Predictions of a model fitted to DFT (not calculations)

According to ML-r²SCAN, Tl2Cu2NpS4 (C2/m) has an E_f of -0.93 eV/atom.

According to ML-r²SCAN, intermetallic Dy2RhGa3 (Cm) has an E_f of -0.84 eV/atom.

According to ML-r²SCAN+rVV10, Ir2Te2BrCl (Pmm2) has an E_f of -0.36 eV/atom.

According to ML-r²SCAN+U, Ti2CaC2O8 (Imm2) has an E_f of -2.56 eV/atom.